Within ML-DFT (r2SCAN), Hf3Sc24Mn2AsPt9 (P4/mmm) is found to have a CIE L* of 75.7. Within ML-DFT (r2SCAN), orthorhombic Rh2CrTi3 (Cmmm, #65) is found to have an average sound velocity of 3.66 km/s. Within ML-DFT (r2SCAN), cubic Cu2CoLi (Fm-3m, #225) is found to have an interband imaginary permittivity ε″ at 1 eV of 37.5. Within ML-DFT (r2SCAN), orthorhombic TaTiP (Pnma, #62) is found to have a product of bulk resistivity and mean free path (ρ0λ) along the optimal axis of 16.3 ×10⁻¹⁶ Ω m².